Estimated by a model fitted to DFT

According to surrogate r2SCAN+rVV10, Fe (100) (Im-3m) with a TaN (100) (Fm-3m) overlayer has a work of separation of 2.88 J/m². At the surrogate r2SCAN+rVV10 level, Ca3SnO (110) (Pm-3m) with a Li2ZrF6 (10-10) (P-31m) overlayer shows a work of separation of 0.54 J/m². At the surrogate r2SCAN+rVV10 level, HfMo2 (110) (Fd-3m) with a Nb (110) (Im-3m) overlayer shows a work of separation of 4.45 J/m². At the surrogate r2SCAN+rVV10 level, Cu2HgSiS4 (010) (Pmn21) with a Sr2Ru3O10 (100) (C2/m) overlayer (remark: this method failed a lab check: work of separation) shows a work of separation of 0.51 J/m².